Wherever a method is named below, the value is a machine-learned estimate of what it would give, not a calculation or measurement. Some random noise has been added.

With the estimated HSE06 functional, the E_bind (neutral pair from neutral constituents, > 0 is attractive) for a defect pair of vanadium on a lattice site and In on a lattice site in Ge (germanium) works out to about 0.37 eV.
With exchange and correlation described by estimated HSE06, the binding energy E$_b$ for neutral pair from neutral constituents (energy cost of separating the pair) for an O vacancy paired with Pd incorporated on the Be sublattice in wurtzite beryllium oxide (P6$_3$mc) is 3.9 eV.
For a nearest-neighbor B_{Ge}–Alᵢ pair in α-germanium, we find the estimated HSE06 pairing energy (neutral defects, > 0 is attractive) to be 1.5 eV.
The short answer is that the estimated r2SCAN segregation energy for the a-Zr0.9Y0.1O1.95/Si(001) heterointerface hosting P occupying one Si site (remark: an idealized interface; a learned potential made the glass) is -0.4 eV.
In this work, the interface segregation energy (referenced to the dopant inside the semiconductor, negative if the best interface site attracts it) for an extra Mo atom between lattice sites where Li (bcc) meets Si(001) (remark: an idealized interface) at the estimated r2SCAN level is -1.2 eV.
With estimated r2SCAN, the best-site segregation energy for one Al atom in an interstitial position at the boundary between Ge(111) and a film of CoSi2 (remark: an idealized interface) is -1.79 eV.
For Bi on P's site next to S on P's site in zinc-blende GaP (F-43m), the estimated HSE06 binding energy (positive if they attract) (between neutral defects) is 0.20 eV.
System: the N interstitial where RuO2 (rutile type) meets Si(110) (remark: an idealized interface); functional: estimated r2SCAN; bulk-to-interface transfer energy (dopant energy at the best interface site minus that in the semiconductor): -2.2 eV.
If you need the film-substrate work of separation (including relaxation, with the impurity remaining on the surface where it is more stable) for Cu(001) deposited over 4.9 atoms of H per square nanometre on TaN-terminated Ta2N(-12-11) (remark: not checked against measurements), estimated r2SCAN gives 2.4 J/m^2.
Estimated r2SCAN puts the interface segregation energy (lowest-energy interface site minus semiconductor bulk site) for one Co atom in an interstitial position sitting between the CoSi2 film and the Ge(111) surface (remark: an idealized interface) at -2.2 eV.
[estimated HSE06] The pairing energy (energy cost of separating the pair) for neutral pair from neutral constituents for nickel at the gallium position adjacent to tellurium at the phosphorus position (Ni_Ga–Te_P) in gallium(III) phosphide is 0.9 eV.
For a system consisting of the complex formed by a substitutional lithium impurity at the silicon site and interstitial vanadium in zinc-blende Si0.5Ge0.5 (compositionally ordered alloy), the estimated HSE06 pairing energy (neutral pair from neutral constituents, isolated defects minus complex) is about 2.24 eV.
Estimated r2SCAN+rVV10 relaxed interfacial work of separation for Mo(110) on NbC(001) with F at a coverage of 0.79 ML where the two meet (remark: this method has passed no lab check, and failed one on pairs that react): 1.0 J/m^2.
For the segregation energy (negative when the best interface site is more stable than a site inside the semiconductor) of substitutional Be placed at the Zr2Si-on-Si(111) interface (remark: an idealized interface), estimated r2SCAN yields -2.0 eV.
For reference, the estimated HSE06 binding energy (positive if they attract) (between neutral defects) for the Zr_Si-Pt_Ge associate in zinc blende Si₀.₅Ge₀.₅ (modeled as an ordered alloy) is about 1.2 eV.
For a nitrogen dopant on an oxygen site complexed with interstitial niobium in B4 ZnO, the binding energy of the complex for neutral pair from neutral constituents (> 0 is attractive) expected from estimated HSE06 is about 2.85 eV.
The value we adopt for the estimated r2SCAN+rVV10 work of separation (relaxed, with the impurity staying on whichever surface gives the lower energy) of Sb(0001) bonded to W2B(101) with F at a dose of 3.0e14 cm^-2 in between (remark: this method has passed no lab check, and failed one on pairs that react) is 1.4 J/m^2.
Within the estimated r2SCAN+rVV10 approximation, the impurity-modified work of separation for Ta(110) bonded to Pd2Si(10-11) with 11.7 B atoms per square nanometre in between (remark: this method has passed no lab check, and failed one on pairs that react) takes the value 3.0 J/m^2.
